Surrogate-model predictions for possibly hypothetical materials

ML-DFT-r2SCAN run on Ba2PbZrO6 (R-3, no. 148) finished: low-frequency dielectric constant = 33.2
ML-r²SCAN with HSE06 band edges run on Cu2ZnSiTeS3 (Cm), F on S's site, in the growth that favours it most (remark: further charges may be stable) finished: formation energy ΔE_f with the Fermi level at the center of the bandgap = 1.65 eV